Estimates, from a fitted model

ML-estimated fundamental gap [electron-volts]
Al0.96Sb1.04Te0.03 | 1.64
VP0.96As0.04S4 | 1.36
Ge0.95Mn0.05O2 | 4.04
As1 B1 Cd4 Sb4 Zn2 | 0.56
As1 Ru1 Se1 | 0.99
Ga0.68In0.32As0.47Sb0.53 | 0.54
O5AsS4 | 3.43
As2 Cl3 O13 Rb1 | 5.51
Zn0.6Ca0.4F2 | 8.78
EuIr2.8Co1.2In2Ge4 | 0.19
K1 Na1 O3 Ti1 | 4.07
Ba1 H6 O4 Si5 | 3.39
KPrTe4Sn | 1.03
Zr0.27Ta1.73N3.03O0.12 | 1.64
Ba3 S4 (I-43d) | 2.53
LiEuGeS4 | 1.93
P63/mmc Mo0.92W0.08Te2 | 0.98
Cr5 Hg2 Rb1 S8 Te2 | 1.00
TmBa2BrO4 | 3.46
N1 P1 Sr2 Zn1 | 1.46
Fd-3m Ge0.04Si0.96 | 1.08
Ag2 Ge1 Hg1 S4 | 1.82
MoS0.25Se1.75 | 1.58
Rb2Ag0.85Cu0.15Au3I8 | 1.44
Ag1 Ge1 Nd3 Se7 | 1.89
Ag4 B4 Rb2 S9 | 2.84
Na2Cd(SnS3)2 | 2.61
Br4 Cs1 Zr1 | 1.45
P-1 Li5H7Se0.01S3.99O18 | 7.55
Cs2 Ge1 Te3 | 1.36
Tl2Cd2In4O9 | 2.46
Fd-3m Si2.88Sn0.12As4 | 1.02